Task: estimate the ML-r2SCAN+rVV10 result for In24.3Sn7.5Hf5.6O62.6 glass (remark: a learned potential made the glass).
Answer: mass density 7.23 g/cm^3